# Neural-network predictions for possibly hypothetical materials (not simulated directly)

formula	space group	functional	predicted band gap [eV]
CsMn4V9W2O11	P21/m	ML-HSE	0.0